Predictions of a model fitted to DFT for materials that may not exist.

Within ML-GW (G₀W₀@r2SCAN), monoclinic CaTiSnO6 (space group Cc, no. 9) is found to have an estimated bandgap of 4.82 eV.
Oxygen vacancy hopping in hexagonal YIn3O6 (space group P6/mmm, no. 191) (ion charge: -2, path: the easiest) was studied in ML-r2SCAN on a learned potential's paths, where its migration energy equals 0.89 eV.
Sn migration by the interstitial mechanism in Sr2Sn (space group Fm-3m) (path: the easiest) was studied in ML-r2SCAN on a learned potential's paths, where its migration energy equals 0.87 eV.
The (100) surface of cubic Mn3Pd20P6 (space group Fm-3m, no. 225) was studied in ML-r2SCAN meta-GGA, where its workfunction equals 4.68 eV.